Al2Cl18LuTl3 [#12]; ML-r²SCAN; mean electron effective mass: 0.9 m_e
a-Ta0.6Be0.4O1.63N0.18 in contact with Ge; ML-r2SCAN with hybrid band edges (remark: a learned potential made the glass; this method failed a lab check); electron barrier: 1.7 eV
F2NP [#36], sulfur-for-fluorine substitution (S_F); ML-r2SCAN+rVV10 with HSE06 band edges (remark: further charges may be stable); transition level above valence band (0/-1): 3.3 eV
elemental antimony (Sb) [#166], isolated Si impurity; ML-r2SCAN+rVV10; heat of solution from its element: 0.7 eV
B4Cr2Dy (114) [#71]; ML-r²SCAN; work function: 3.8 eV
SeH bilayer; ML-r2SCAN+rVV10 (remark: this method failed a lab check); work of separation: 0.27 J/m²
SrLa3MgAlO8 [Amm2]; an ML model of an optimally tuned hybrid with spin-orbit coupling; predicted band gap: 4.9 eV
AlGaAs2 (001)/ScAg interface; ML-r2SCAN with HSE06 band edges (remark: this method failed a lab check); electron barrier: 0.6 eV
tantalum metal (Ta) [#217], (310) slab; ML-r²SCAN; adsorption energy of S by r2SCAN: -3.8 eV
GePtSe [#29], chlorine-for-selenium substitution (Cl_Se); ML-r2SCAN with HSE06 band edges (remark: further charges may be stable); transition level above valence band (+1/0): 0.8 eV
distrontium silicide (Sr2Si) [#62]; ML-r²SCAN; static dielectric constant: 25
BeO6Ta2 [#150]; ML-r²SCAN; electronic permittivity by r2SCAN: 5.0